1. orthorhombic Ba₁₇La₇Al₇SnS₃₉ (space group Cmc2₁), (100) surface, from the bulk band edges: ML-r²SCAN+rVV10 ionization potential 4.26 eV
2. orthorhombic SrHfSn₂O₆ (space group Amm2): ML-r²SCAN mean linear thermal expansion at 300 K 6.5 ppm/K
3. Pb₃O₄(110)/CaPdF₆(011̄2) interface: ML-r²SCAN+rVV10 with HSE06 band edges valence offset (film less substrate) 3.14 eV
4. triclinic anhydrous sodium tetraborate (space group P1̄): ML-r²SCAN hole mass 10.8 m_e
5. triclinic AuPS₄ (space group P1̄), C at the S position (C(S)): ML-r²SCAN+rVV10 with HSE06 band edges (remark: further charges may be stable) transition level above valence band (0/-1) 1.50 eV
6. BaF2 (space group Fm-3m), interstitial Cu, in the growth that favours it most: ML-r²SCAN with HSE06 band edges (remark: further charges may be stable) formation energy with Fermi level in mid gap 2.55 eV
7. Pb2Sr2Ge2C (space group I4/mmm), Pb migration by the vacancy mechanism, charge: 2, path: the easiest: ML-r²SCAN+rVV10 on a learned potential's paths migration barrier 0.88 eV
8. tetragonal Al₆Si₂Te₃Pb₃S₉ (space group P4/nmm): ML-HSE06 estimated band gap 1.33 eV
9. trigonal Ba₃Ta₆O₆N₈ (space group P3̄), (011̄1) surface, from the bulk band edges: ML-HSE06 ionization potential 5.72 eV
10. monoclinic BaAuO₂ (space group C2/m): ML-r²SCAN mean electron effective mass 1.08 electron masses
11. rhombohedral SrZr(AlO₃)₂ (space group R3̄c): ML-r²SCAN electronic permittivity by r2SCAN 3.21
12. orthorhombic BaRhCuAl₅ (space group Imm2): ML-r²SCAN bulk modulus 74 GPa
13. tetragonal CaPu₃Cd₂Cl₁₂ (space group P4̄2m): ML-r²SCAN+rVV10 estimated band gap 0.00 eV
14. tetragonal MgPt₉Sn₂ (space group P4/mmm): ML-r²SCAN formation energy -0.49 eV per atom
15. Ba2Sn3O8 (space group C2/m), As on Sn's site, in the growth that favours it most: ML-r²SCAN with HSE06 band edges (remark: further charges may be stable) formation energy with Fermi level in mid gap -0.16 eV
16. tetragonal SmGaFeNi (space group P4/nmm): ML-PBEsol (remark: 4f levels left out) estimated band gap 0.00 eV
17. monoclinic Tl₃Lu₂AgSb₃Ca₃Mn₂S₁₃ (space group Cm): ML-HSE06 estimated band gap 1.50 eV
18. monoclinic N₃AuSe₃ (space group P2₁/m), (102̄) surface, from the bulk band edges: ML-HSE06 ionization potential 5.78 eV
19. Ga–Ge–Te glass (15 at.% Ga, 36 at.% Ge and 49 at.% Te): ML-r²SCAN (remark: a learned potential made the glass) static dielectric constant 23.3
20. triclinic Fe₂ScSe₄ (space group P1̄), (11̄0) surface: ML-RPBE adsorption energy of OH by RPBE 0.33 eV
21. In₀.₀₆₂₅Ga₀.₉₃₇₅As/GaAs heterojunction on GaAs(001): ML-HSE06+SOC (remark: this method failed a lab check) hole barrier from the first layer into the second 0.03 eV
22. monoclinic Mg₃Ga₈Ag₁₄Sn₄Ir₇ (space group P2/m), (110) surface: ML-r²SCAN adsorption energy of S by r2SCAN -1.67 eV
23. Ac2PuTl3Si2S11 (space group C2/m): ML-HSE06 estimated band gap 2.49 eV
24. monoclinic Li₆Ho(BO₃)₃ (space group P2₁/c), Ce at the Li position (Ce(Li)), at the chemical potential limit most favorable to the defect: ML-r²SCAN with HSE06 band edges (remark: further charges may be stable) formation energy with Fermi level in mid gap 1.35 eV